Surrogate-model predictions

* diamond-cubic Ge, interstitial Ru (Ru$_{i}$) diffusion, q=+2: ML-estimated DFT (r2SCAN) migration barrier 0.87 eV
* fluorite-type CaF$_{2}$, interstitial Pd (Pd$_{i}$) diffusion, q=+2: ML-estimated hybrid DFT (HSE06) migration barrier 2.13 eV
* tetragonal OSn, interstitial Fe (Fe$_{i}$) diffusion, q=+3: ML-DFT (r2SCAN) migration barrier 0.76 eV
* monoclinic HfO$_{2}$ in P2$_{1}$/c, Na-Se pair (Na$_{Hf}$–Se$_{O}$): ML-predicted hybrid DFT (HSE06) (remark: shallow levels aren't counted) (3+/5+) thermodynamic transition level above the valence band edge 0.91 eV